Estimates, from a fitted model

For each compound: ML-estimated polycrystalline bulk modulus [GPa]; ML-estimated modulus of elasticity [GPa]; ML-estimated average atomic volume [Å³]; ML-estimated Hill shear modulus [GPa]; ML-estimated melting temperature [K]
Ag0.2Au0.1Te0.56Se0.14 is 35.9 41.0 27.1 16 732
Ti3Al0.85Ga0.15C is 142 232 14.40 90 2046
HoBrO4 is 69 79 14.59 30 1087
Ca0.8La0.2FeAs2 is 73 106 19.34 43 1460
RhOF is 152 149 11.03 58 1410
Y2Ga4O9 (space group No. 55) is 175 227 11.38 90 2018
Cd3BN3 is 100 87 14.00 32 1235
GdFeTe3 is 44.0 56 26.7 22 1324
Ba0.92Ni4Sb7.22Sn4.78 is 83 112 23.3 44 1062
NdMn2 is 63 69 19.20 27 1268
PrAl0.904Sn0.226Ge0.88 is 76 110 23.0 45 1525
Fe1.21Mg0.79SiO4 is 145 171 10.33 68 1655
Ba2MoRh2O8 is 92 96 14.58 36 1595
LiSiH4 is 11.6 19.2 11.42 7.8 360
Ca2SbPO3 is 62 79 17.44 32 1523
YFe4As12 is 123 204 16.68 90 1367
LaBCu3 is 100 111 15.28 42 1247
NiCa(CO3)2 is 104 128 10.37 51 1444
BeP2S6 is 14.6 22.0 23.1 9 777
Co3Mg3Si is 101 145 14.72 55 1240
BaCe0.9Y0.1O2.925 is 107 137 16.92 53 2167
Gd2(WO4)3 is 73 85 14.81 34 1508
NiP2S6 is 23.5 39.0 20.6 15 873
NaPrSe2 is 38.1 58 27.3 23 1627
Re3As4 is 174 247 16.43 100 1756
CsVS3 is 15.0 19.2 28.3 7.5 927
NaReO3 is 173 218 11.36 90 1579
Mo2Tl2B11O25 is 41.5 63 12.56 25 939
Ti0.95Hf0.05 is 105 118 17.83 45 1785
Na2MgO4 is 61 87 11.82 35 1070
Al0.51Fe0.49O2H is 147 216 8.32 80 1245
Ge21S8 (space group No. 87) is 42.5 63 21.0 25 774